Estimated by a model fitted to DFT

{"compound": "bixbyite In₂O₃", "system": "defect pair of substitutional Al on the In site and N in an interstitial position", "method": "surrogate DFT-HSE06", "pair binding energy ((Al_In-Nᵢ) (q = -1) formed from Al_In (q = 0) + Nᵢ (q = -1), positive means attraction) [eV]": 0.4}
{"compound": "monoclinic HfO2", "space_group": "P21/c", "system": "Se on O's site next to interstitial C", "method": "ML-DFT-HSE06", "pair binding energy ((Se_O-Cᵢ) (q = +6) formed from Se_O (q = +2) + Cᵢ (q = +4), positive means attraction) [eV]": -1.09}
{"compound": "wurtzite GaN", "space_group": "P63mc", "system": "Hf on Ga's site next to interstitial H", "method": "estimated DFT-HSE06", "pair binding energy (EF at the VBM, positive means attraction) [eV]": -0.27}
{"compound": "2H-WS₂", "space_group": "P6₃/mmc", "system": "defect pair of substitutional Al on the W site and substitutional Nb on the W site", "method": "ML-estimated DFT-HSE06", "pair binding energy ((Al_W-Nb_W) (q = -1) formed from Al_W (q = -1) + Nb_W (q = -1) + h⁺, positive means attraction) [eV]": -0.25}
{"compound": "β-Si₃N₄", "system": "defect pair of substitutional S on the N site and substitutional Ta on the Si site", "method": "ML-DFT-HSE06", "pair binding energy (neutral defects, positive means attraction) [eV]": 1.77}
{"compound": "zinc-blende ZnSe", "space_group": "F-43m", "system": "C on Se's site next to Mg on Zn's site", "method": "ML-DFT-HSE06", "remark": "shallow levels aren't counted", "(2+/0) thermodynamic transition level below the conduction band edge [eV]": 2.35}
{"compound": "m-ZrO₂", "system": "defect pair of substitutional C on the Zr site and Co in an interstitial position", "method": "ML-predicted DFT-HSE06", "remark": "shallow levels aren't counted", "(3-/4-) thermodynamic transition level above the valence band edge [eV]": 4.87}
{"compound": "Cu2O", "space_group": "Pn-3m", "system": "Ru migration by the interstitial mechanism, cuprite, charge +4", "method": "estimated DFT-r2SCAN", "migration barrier [eV]": 1.32}
{"compound": "corundum (Al₂O₃)", "system": "defect pair of substitutional N on the O site and substitutional Nb on the Al site", "method": "estimated DFT-HSE06", "pair binding energy ((N_O-Nb_Al) (q = +3) formed from N_O (q = +1) + Nb_Al (q = +2), positive means attraction) [eV]": -0.45}
{"compound": "MgO", "space_group": "Fm-3m", "system": "Zr on Mg's site next to interstitial Ni", "method": "ML-DFT-HSE06", "pair binding energy (neutral defects, positive means attraction) [eV]": 0.67}
{"compound": "cubic Sc₂O₃", "system": "defect pair of substitutional F on the O site and substitutional Hf on the Sc site", "method": "ML-estimated DFT-HSE06", "pair binding energy ((F_O-Hf_Sc) (q = -1) formed from F_O (q = 0) + Hf_Sc (q = -1), positive means attraction) [eV]": 0.44}
{"compound": "Si", "system": "defect pair of H in an interstitial position and Li in an interstitial position", "method": "ML-predicted DFT-HSE06", "pair binding energy ((Hᵢ-Liᵢ) (q = 0) formed from Hᵢ (q = -1) + Liᵢ (q = +1), positive means attraction) [eV]": 1.09}